Rough figures, taken from calculations and perturbed at random.

The approximate r2SCAN+rVV10 with HSE06 band edges conduction offset (film less substrate) for Pmc21 AlInN2(010) [wurtzite (10-10)] on P-3m1 HfS2(0001) is 1.31 eV.
Here the metastable transition level below conduction band (+1/0) for Te-site P adjacent to a Zn-site vacancy in zincblende TeZn (remark: the host may rearrange around P_Te–v_Zn(+1); P_Te–v_Zn can rearrange into a lower defect) is given by approximate HSE as 1.72 eV.
For P in place of N at the interface of Al0.25Ga0.75N on GaN(0001) (2.85×10¹⁴ per cm²), the approximate r²SCAN shift of the band offsets (Al0.25Ga0.75N less GaN) is about -0.2 eV.
The table lists the approximate r²SCAN energy relative to the main interface site (in place of Si, in the fifth atomic layer of Si) for antimony occupying Ge or Si lattice sites at the interface of Si0.5Ge0.5 on (110)-oriented silicon (impurity sheet density 1.19×10¹⁴ cm⁻²) (remark: the alloy is an ordered stand-in) as about 0.01 eV.
For the migration barrier (along [0 1 0]) for F migration by the vacancy mechanism in Si2N2O (Cmc21, orthorhombic, on N's site, paired with a vacancy of N, charge +3) (remark: r2SCAN's barrier changed by -0.31 eV from the smaller supercell to the larger, so it may not be converged in the cell's size; The guest and the vacancy have formal charges of one sign, so they may repel, and be kept together only by the definition; At the highest saddle the closed shell isn't the lowest electronic state), the approximate r²SCAN value is about 4.0 eV.
For a system consisting of a Ga0.6875In0.3125P/Ga0.9375Al0.0625P heterostructure, pseudomorphic on Al0.3125Ga0.6875P(001), the approximate HSE06 + spin-orbit coupling electron barrier from the first layer into the second is about -0.05 eV.
We consider monoclinic alumina(100) covered by orthorhombic calcium zirconate (010), for which the approximate r2SCAN+rVV10 with HSE06 band edges conduction offset (film less substrate) is -1.40 eV.
The short answer is that the approximate r2SCAN (VASP, on a learned potential's structure, cutoff ev: 450, mesh ang: 32, semicore: True) segregation energy per defect for a Σ9(114) coincidence-site-lattice boundary in tungsten hosting boron in interstitial cavity no. 1 is -4.19 eV.
This section concerns a fcc rhodium(111)/silica(100) (I-42d) stack (remark: this method failed a lab check: work of separation), whose work of separation in approximate r2SCAN+rVV10 is about 1.9 J/m².
For interstitial hydrogen at the interface of Si0.5Ge0.5 grown on (111)-oriented silicon (impurity sheet density 0.65×10¹⁴ cm⁻²) (remark: the alloy is an ordered stand-in), approximate r²SCAN gives the segregation energy (from the interior of Si) as about -0.01 eV.
